Surrogate-model predictions

[estimated HSE06 hybrid DFT] HfO2 (Pca21), F substituting for O neighboring Nb substituting for Hf (remark: shallow levels aren't counted): (2−/0) charge transition level above the VBM = 5.39 eV
[ML-predicted r2SCAN meta-GGA] SiC (P63mc), H migration by the vacancy mechanism, 4H, on Si's site, paired with a vacancy of Si, charge -1: migration barrier = 4.4 eV
[estimated HSE06 hybrid DFT] monoclinic ZrO2 (P21/c), Li on Zr's site next to interstitial Cl (remark: shallow levels aren't counted): (3−/2−) charge transition level above the VBM = 3.25 eV